Values estimated by a neural network for possibly hypothetical materials (not first-principles results).

ML-r2SCAN+rVV10 with HSE06 band edges predicts that the rock-salt NbN (100)/half-Heusler YNiSb (110) contact (remark: this method failed a lab check) has a Φ_Bn of 0.29 eV.
ML-r2SCAN+rVV10 with HSE06 band edges predicts that the trigonal PtSe2 (0001)/trigonal SrMg2As2 (0001) contact (remark: this method failed a lab check) has a Φ_Bn of 1.71 eV.
ML-r2SCAN+rVV10 with HSE06 band edges gives the tetragonal YSi2 (103)/hexagonal SrCuAs (11-20) contact, lattice match 4 (remark: this method failed a lab check) a Φ_Bn of 0.43 eV.
ML-r2SCAN+rVV10 with HSE06 band edges gives Fm-3m Pb(110) on P21/c NdS2(100) (remark: this method failed a lab check; 4f levels left out) a Φ_Bn of -0.33 eV.
ML-r2SCAN+rVV10 with HSE06 band edges predicts that the face-centered cubic Au (111)/tetragonal KN3 (100) contact (remark: this method failed a lab check) has a Φ_Bn of 3.48 eV.
ML-r2SCAN+rVV10 with HSE06 band edges predicts that the cubic HoTl (110)/tetragonal CdSiAs2 (110) contact (remark: this method failed a lab check; 4f levels left out) has a Φ_Bn of 0.50 eV.
ML-r2SCAN+rVV10 with HSE06 band edges predicts that the orthorhombic NiSi (011)/B1 LiF (100) contact (remark: this method failed a lab check) has a Φ_Bn of 5.04 eV.
ML-r2SCAN+rVV10 with HSE06 band edges predicts that the cubic LaPt2 (100)/monoclinic BiVO4 (11-1) contact (remark: this method failed a lab check) has a Φ_Bn of 0.25 eV.
ML-r2SCAN+rVV10 with HSE06 band edges predicts that the hexagonal Co (0001)/orthorhombic PtO2 (110) contact (remark: this method failed a lab check) has a Φ_Bn of 0.98 eV.
ML-r2SCAN+rVV10 with HSE06 band edges gives the tetragonal TaO2 (100)/orthorhombic Na2PtO2 (011) contact (remark: this method failed a lab check) a Φ_Bn of 2.32 eV.
ML-r2SCAN+rVV10 with HSE06 band edges gives the cubic LaRu2 (100)/B1 MgO (100) contact (remark: this method failed a lab check) a Φ_Bn of 2.88 eV.
ML-r2SCAN+rVV10 with HSE06 band edges gives the tetragonal Zr9S2 (001)/TiO2 (100) (P4_2/mnm) contact (remark: this method failed a lab check) a Φ_Bn of 0.45 eV.
ML-r2SCAN+rVV10 with HSE06 band edges gives the hexagonal Cd (10-10)/cubic HfO2 (111) contact (remark: this method failed a lab check) a Φ_Bn of 1.35 eV.
ML-r2SCAN+rVV10 with HSE06 band edges predicts that the hexagonal TaB2 (0001)/monoclinic HgCdO2 (100) contact (remark: this method failed a lab check) has a Φ_Bn of 0.13 eV.
ML-r2SCAN+rVV10 with HSE06 band edges gives the MgCu2-type YPt2 (110)/cubic CeO2 (110) contact (remark: this method failed a lab check) a Φ_Bn of 0.70 eV.
ML-r2SCAN+rVV10 with HSE06 band edges gives the cubic Yb (111)/trigonal BaMg2P2 (0001) contact (remark: this method failed a lab check) a Φ_Bn of 0.13 eV.
ML-r2SCAN+rVV10 with HSE06 band edges gives Fm-3m Rh(100) on R-3 CaMgC2O6(21-34) (remark: this method failed a lab check) a Φ_Bn of 3.16 eV.
ML-r2SCAN+rVV10 with HSE06 band edges predicts that the monoclinic Pd5B2 (100)/Cu3PS4 (110) (P-43m) contact (remark: this method failed a lab check) has a Φ_Bn of 0.88 eV.
ML-r2SCAN+rVV10 with HSE06 band edges gives the rock-salt NbN (100)/cubic MgAl2O4 (100) contact (remark: this method failed a lab check) a Φ_Bn of 2.71 eV.
ML-r2SCAN+rVV10 with HSE06 band edges gives the L12 ScRh3 (100)/cubic SrHfO3 (100) contact (remark: this method failed a lab check) a Φ_Bn of 1.78 eV.
ML-r2SCAN+rVV10 with HSE06 band edges gives Fm-3m Au(111) on Cc Cu2SiS3(010) (remark: this method failed a lab check) a Φ_Bn of 1.64 eV.
ML-r2SCAN+rVV10 with HSE06 band edges gives the inverse perovskite Ti3AlN (111)/rhombohedral GeSb2Te4 (0001) contact (remark: this method failed a lab check) a Φ_Bn of -0.09 eV.
ML-r2SCAN+rVV10 with HSE06 band edges gives the orthorhombic ZrGe2 (021)/orthorhombic Ag2SeO4 (001) contact (remark: this method failed a lab check) a Φ_Bn of 0.21 eV.
ML-r2SCAN+rVV10 with HSE06 band edges predicts that the face-centered cubic Al (110)/rhombohedral ZnGeO3 (0001) contact (remark: this method failed a lab check) has a Φ_Bn of 0.26 eV.